A fitted model's guesses for materials that may not exist.

1. Ba3Sn2Ag4 intermetallic (space group C2/m, #12): ML-r2SCAN stiffness coefficient c11 54 GPa
2. Fe4Pd5Ga intermetallic (space group P4/mmm, #123): ML-r2SCAN stiffness coefficient c11 280 GPa
3. PdAuIn (space group P-6): ML-r2SCAN stiffness coefficient c11 173 GPa
4. SrPdPt6 intermetallic (space group P1, #1): ML-r2SCAN stiffness coefficient c11 261 GPa
5. Mn22H22O4 (space group P-1): ML-r²SCAN+rVV10 stiffness coefficient c11 124 GPa
6. BaSrMg6Sn4 intermetallic (space group P-1, #2): ML-r2SCAN stiffness coefficient c11 78 GPa
7. Dy4CoGa intermetallic (space group F-43m, #216): ML-r2SCAN stiffness coefficient c11 103 GPa
8. Sr2Au2Ga (space group C2/c): ML-r2SCAN stiffness coefficient c11 73 GPa
9. calcium yttrium sulfide (Ca4YS5) (space group I4/mmm, #139): ML-r2SCAN stiffness coefficient c11 122 GPa
10. La2CoPd3Ga4 intermetallic (space group P4mm, #99): ML-r2SCAN stiffness coefficient c11 139 GPa
11. K4Ta2ZnCu2TeSe8 (space group Fddd, #70): ML-r²SCAN+rVV10 stiffness coefficient c11 47 GPa
12. Mg16FeCo5Pt2 intermetallic (space group P2_1/m, #11): ML-r2SCAN stiffness coefficient c11 120 GPa
13. V6RuIr intermetallic (space group Cmmm, #65): ML-r2SCAN stiffness coefficient c11 411 GPa
14. copper manganese gallium selenide (Cu2MnGaSe4) (space group P1, #1): ML-r²SCAN and HSE06 stiffness coefficient c11 93 GPa
15. tungsten molybdenum sulfide (WMo2S) (space group P4_2/mmc, #131): ML-r2SCAN stiffness coefficient c11 428 GPa
16. Co3Pd7 (space group C2/m): ML-r2SCAN stiffness coefficient c11 259 GPa
17. MnFe7AgMo intermetallic (space group Cmmm, #65): ML-r2SCAN stiffness coefficient c11 218 GPa
18. Co2Sn (space group Pnma): ML-r2SCAN stiffness coefficient c11 225 GPa
19. CoGaSn intermetallic (space group Pmn2_1, #31): ML-r2SCAN stiffness coefficient c11 183 GPa
20. Zr2Pt2Au (space group P4/mbm): ML-r2SCAN stiffness coefficient c11 243 GPa
21. Sc4Ni2Cu3 (space group P-3m1): ML-r2SCAN stiffness coefficient c11 151 GPa
22. Ba2Cu4Ga3Sb (space group P-4m2): ML-r2SCAN stiffness coefficient c11 100 GPa
23. AlV2GaFe2B12 (space group R3m, #160): ML-r2SCAN stiffness coefficient c11 571 GPa
24. Ca4AgZn3 (space group Pmm2): ML-r2SCAN stiffness coefficient c11 47 GPa